Neural-network predictions for possibly hypothetical materials (not simulated directly):

[ML-r2SCAN + SOC] Ni₈H₂₆C₁₁N₆O₁₁ (F222, #22): conduction spin splitting coefficient α = 0.0009 eV Å
[ML-r2SCAN + SOC] LaGdOTe2 (Pnma): conduction spin splitting coefficient α = 0.0000 eV Å
[ML-r2SCAN + SOC] Mg4Ga4AsPN10 (P4/mmm): conduction spin splitting coefficient α = 0.0000 eV Å
[ML-r2SCAN + SOC] Fr₃H₂Br (P3̄m1, #164): conduction spin splitting coefficient α = 0.0000 eV Å
[ML-r2SCAN + SOC] Ra₆Sb₂AsN (R3m, #160): conduction spin splitting coefficient α = 0.1154 eV Å
[ML-r2SCAN + SOC] Rb₄Au₂BiP (Amm2, #38): conduction spin splitting coefficient α = 0.2995 eV Å
[ML-r2SCAN + SOC] Si₁₃H₁₀Br₂FPO (P1̄, #2): conduction spin splitting coefficient α = 0.0000 eV Å
[ML-r2SCAN + SOC] Mg2Ga3GeBO10 (P1): conduction spin splitting coefficient α = 0.0487 eV Å
[ML-r2SCAN + SOC] CsRbO (R3m, #160): conduction spin splitting coefficient α = 0.0847 eV Å
[ML-r2SCAN + SOC] Cs₃Cu₂ClF₁₀ (Pm, #6): conduction spin splitting coefficient α = 0.0593 eV Å
[ML-r2SCAN + SOC] CsPaS₃ (Pm3̄m, #221): conduction spin splitting coefficient α = 0.0000 eV Å
[ML-r2SCAN + SOC] zirconium pyrophosphate (P2₁/c, #14): conduction spin splitting coefficient α = 0.0000 eV Å
[ML-r2SCAN + SOC] K₅TlF₆ (C2/m, #12): conduction spin splitting coefficient α = 0.0000 eV Å
[ML-r2SCAN + SOC] CsRb₂SbCl₁₂ (C2/m, #12): conduction spin splitting coefficient α = 0.0000 eV Å
[ML-r2SCAN + SOC] Cs₁₇Ga₇As₁₄P₇ (C2/c, #15): conduction spin splitting coefficient α = 0.0000 eV Å
[ML-r2SCAN + SOC] K₂RbNa₁₂Sn₃As₉ (R3, #146): conduction spin splitting coefficient α = 0.0828 eV Å